Estimates, from a fitted model

# ML-estimated c-axis lattice constant [Å]; ML-estimated average volume per atom [Å³]
P42/mnm Mn0.4Ir0.6O2, 3.980 10.1
ZnAgGdSb2 (#164), 7.25 25
Sr1.3Ba0.7CoO2Cu2S2 (#139), 19.67 16.4
TlLiBa (#194), 9.63 33
P63mc Si4H12AsBr, 7.91 14.9
I4/mmm NdCo2B2N, 9.56 11.2
NiCe2Ge3 (#191), 6.19 21
P63/mcm PdCl3, 9.51 24
I4/mcm Sc2Ni0.57Ga0.43, 6.16 20
Ge0.9Si0.1O2 (#152), 7.68 13.1
PdSmO2 (#166), 13.12 15.0
R-3m Co2.77Ni0.23Sn2S2, 15.11 15.6
FeCoCe2O6 (#148), 11.77 11.9
P4/nmm YIrAsO, 8.67 16.6
NdDy2P4Au (#166), 18.82 21